crystal, space group, case, method, remark, (1+/0) level relative to the valence band maximum [eV]
LiGaS2, Pna21, interstitial Li, ML-hybrid DFT (HSE06), further charges may be stable, 3.78
Ca2TiSnSi2O10, "P-1, triclinic", Nb_{Sn} center, ML-hybrid DFT (HSE06), further charges may be stable, 3.91
AlNO4, P-1, interstitial O, ML-hybrid DFT (HSE06), further charges may be stable, 1.17
alpha-BiTaO4, -, W_{Ta} center, ML-r²SCAN with HSE06 band edges, further charges may be stable, 3.54
MgSnSb2, I-42d, Sb on Sn's site, ML-r²SCAN+rVV10 with HSE06 band edges, further charges may be stable, 0.75
CaMgGe, "Pnma, orthorhombic", La_{Ca} center, ML-DD-RSH-CAM, further charges may be stable, 0.22
BeCN2, I-42d, Al on Be's site, ML-r²SCAN with HSE06 band edges, further charges may be stable, 3.81
AgZn2AlSe4, I-42m, Zn on Al's site, ML-r²SCAN with HSE06 band edges, further charges may be stable, 0.10
BaIn2O4, "Pnma, orthorhombic", V_{Ba} center, ML-hybrid DFT (HSE06), further charges may be stable, 0.76
BiIrSe, P213, Cl on Se's site, ML-hybrid DFT (HSE06), further charges may be stable, 1.14
Cs3GaAs2, "P21/c, monoclinic", V_{As} center, ML-DD-RSH-CAM, further charges may be stable, 1.68
FrSiF5, "Cmce, orthorhombic", Au_{Si} center, ML-r²SCAN with HSE06 band edges, further charges may be stable, 2.04